# Output of a DFT surrogate for possibly hypothetical materials (not first-principles results)

* Er$_2$NiAs$_2$ (10$\bar{1}$0) surface in #194: ML-r2SCAN meta-GGA surface energy 1.36 J/m²
* Hf2O(VO4) in C2/c, (001) surface: ML-r2SCAN meta-GGA surface energy 1.41 J/m²
* Mg$_2$Pd$_6$P (0 1 1) surface in #71: ML-r2SCAN meta-GGA surface energy 1.35 J/m²
* Tl$_2$NaS$_2$ (01$\bar{1}$5) surface in #166: ML-r2SCAN+rVV10 surface energy 0.31 J/m²
* GdLuAl$_2$O$_6$ (0 1 0) surface in #31: ML-r2SCAN meta-GGA surface energy 1.74 J/m²
* Ti$_3$O$_2$ (0001) surface in #167: ML-r2SCAN+rVV10 surface energy 2.25 J/m²
* BaLaAl5Zn9Ru2 in P1, (1-11) surface: ML-r2SCAN meta-GGA surface energy 1.10 J/m²
* pyrite-type ZnF$_2$ (1 0 0) surface: ML-r2SCAN meta-GGA surface energy 0.70 J/m²
* Pa$_2$Ir$_6$C (1 1 1) surface in #225: ML-r2SCAN meta-GGA surface energy 1.81 J/m²
* Ru$_3$KOs$_8$ (0001) surface in #156: ML-r2SCAN meta-GGA surface energy 0.43 J/m²
* Pb$_2$Ti$_3$O$_8$ (1 2 $\bar{1}$) surface in #11: ML-r2SCAN meta-GGA surface energy 0.55 J/m²
* Ag$_3$Nb$_7$O$_{20}$ (1 1 0) surface in #65: ML-r2SCAN meta-GGA surface energy 0.81 J/m²